Machine-learning estimates, not calculations

| Crystal | Case | Method | Result |
|---|---|---|---|
| 4H-SiC | Bi substituting for Si paired with Mg at a Si site | estimated HSE06 | energy released by the reaction Bi_Si(+1) + Mg_Si(0) → Bi_Si–Mg_Si(+1) 0.25 eV |
| wurtzite GaN | complex of As at a N site and Te in place of one N atom | surrogate HSE06 | binding energy (positive if they attract) (Fermi level at mid-gap) 0.07 eV |
| monoclinic HfO2 | Te on the O sublattice immediately neighbouring substitutional F on the O site | ML-estimated HSE06 | binding energy (attraction positive) for F_O(+1) + Te_O(+2) → F_O–Te_O(+3) 0.03 eV |